ML estimates for real and hypothetical materials (not first-principles results)

Formula	Space group	Case	Functional	Remark	Result
amorphous hafnium-bismuth-selenium (44 at.% Hf, 17 at.% Bi and 39 at.% Se)	-	-	ML-r2SCAN+rVV10	a learned potential made the glass	gravimetric density 9.9 g/cm3
In0.375Ga0.625As/Si0.65625Ge0.34375 on AlP0.25Sb0.75(001)	-	-	ML-HSE06+SOC	this method failed a lab check	conduction band offset of Si₀.₆₅₆₂₅Ge₀.₃₄₃₇₅ with respect to In₀.₃₇₅Ga₀.₆₂₅As 0.0 eV
BaPd2Se3	P41212	-	ML-r2SCAN+rVV10	without LO-TO splitting	highest optical phonon frequency at Γ 273 cm⁻¹
AcCuOS	P4/nmm	(001) surface	ML-r²SCAN	-	ionization potential (IP) 4.7 eV